# A fitted model's guesses (not simulated directly)

With ML-r²SCAN with HSE06 band edges, we obtain for the point defect V_{Ag} in wurtz-stannite Ag2CdSiS4 (remark: further charges may be stable) an acceptor level (0/-1) above Ev of 0.13 eV.

With ML-DFT-HSE06, we obtain for the point defect V_{Ti} in ordered TiIrSn0.5Si0.5 [P1, No. 1] (remark: further charges may be stable) an acceptor level (0/-1) above Ev of 0.36 eV.

Calculations on the point defect N_{Se} in CsAsSe3 [P2_1, No. 4] with ML-r²SCAN+rVV10 with HSE06 band edges (remark: further charges may be stable) yield an acceptor level (0/-1) above Ev of 0.84 eV.

Calculations on N on S's site in BiRhS [P213] with ML-r²SCAN with HSE06 band edges (remark: further charges may be stable) yield an acceptor level (0/-1) above Ev of 0.50 eV.